Estimates for ideal, clean interfaces

crystal	functional	remark	interfacial work of separation [J m-2]
cubic HfW2(110)/rhombohedral MgTiO3(01-12) stack	ML-r²SCAN+rVV10	this method failed a lab check: work of separation	2.33
hexagonal Tc(10-11)/tetragonal Nb4N5(100) stack	ML-r²SCAN+rVV10	-	3.29
orthorhombic MgGeN2(010)/trigonal GeO2(10-10) stack	ML-r²SCAN+rVV10	-	2.92
cubic ZnGa2O4(100)/tetragonal BiOF(001) stack	ML-r²SCAN+rVV10	-	1.1
Pm-3m LiTl(111) on R-3 CaSnO3(0001)	ML-r²SCAN+rVV10	this method failed a lab check: work of separation	1.22
tetragonal Ba2SnO4(001)/MoSi2-type OsAl2(101) stack	ML-r²SCAN+rVV10	-	1.74
hexagonal Ru2B3(10-12)/orthorhombic LaRh(010) stack	ML-r²SCAN+rVV10	-	2.97
R-3m RbSmS2(0001) on R-3m NaYS2(0001)	ML-r²SCAN+rVV10	-	1.21
hexagonal NbSe2(0001)/orthorhombic FeSe2(001) stack	ML-r²SCAN+rVV10	this method failed a lab check: work of separation	0.62
P6/mmm LaGa2(10-11) on I4/mmm WSi2(101)	ML-r²SCAN+rVV10	-	2.2
cubic GaSb(100)/cation-ordered rock-salt Li3NbO4(100) stack	ML-r²SCAN+rVV10	-	0.64
tetragonal Zr3Te(100)/tetragonal Pb2ZrTiO6(110) [perovskite (100)] stack	ML-r²SCAN+rVV10	this method failed a lab check: work of separation	2.54
cubic TaIr3(110)/cubic GaP(100) stack	ML-r²SCAN+rVV10	this method failed a lab check: work of separation	3.75
P63/mmc Ti(10-11) on Pnma Cs2S(100)	ML-r²SCAN+rVV10	this method failed a lab check: work of separation	0.84
cubic LaRh2(111)/hexagonal Mg(0001) stack	ML-r²SCAN+rVV10	-	2.03
cubic BaNbO3(100)/Pu2C3-type Y2C3(100) stack	ML-r²SCAN+rVV10	-	2.14
P6222 TaGe2(0001) on R-3 ZnPdF6(0001)	ML-r²SCAN+rVV10	this method failed a lab check: work of separation	3.41
cubic VH2(110)/L10 MnPt(001) stack	ML-r²SCAN+rVV10	-	3.42
P42/mnm TiO2(101) on Cmc21 Y3GaO6(110)	ML-r²SCAN+rVV10	-	1.14
cubic Nb3Ge(100)/monoclinic CoGe(001) stack	ML-r²SCAN+rVV10	-	4.53
hexagonal Ti(10-10)/orthorhombic Ca2Si(100) stack	ML-r²SCAN+rVV10	this method failed a lab check: work of separation	2.13
Fd-3m Ca2Ta2O7(100) on Fd-3m C(110)	ML-r²SCAN+rVV10	-	1.27
tetragonal CuAl2(211)/tetragonal CdZnTe2(100) [zincblende (110)] stack	ML-r²SCAN+rVV10	this method failed a lab check: work of separation	0.81
monoclinic MoO2(010)/hexagonal NbSi2(0001) stack	ML-r²SCAN+rVV10	-	2.15
cubic SrTl(110)/cubic ZnSe(110) stack	ML-r²SCAN+rVV10	this method failed a lab check: work of separation	1.07
P4/mmm CuAu(001) on P4/mbm V3B2(100)	ML-r²SCAN+rVV10	-	4.57
tetragonal ZrSiS(001)/cubic SrS(100) stack	ML-r²SCAN+rVV10	this method failed a lab check: work of separation	0.37
rhombohedral CrGeTe3(0001)/cubic CdF2(111) stack	ML-r²SCAN+rVV10	-	0.45
P6/mmm ThIr5(10-10) on P63/mmc Zr(10-10)	ML-r²SCAN+rVV10	-	6
tetragonal CuAl2(101)/tetragonal CrO2(110) stack	ML-r²SCAN+rVV10	-	2.32
CsCl-type HoHg(100)/c-BN(110) stack	ML-r²SCAN+rVV10	this method failed a lab check: work of separation	2.22
monoclinic Cu2GeS3(010)/cubic BaSnO3(110) stack	ML-r²SCAN+rVV10	-	1.23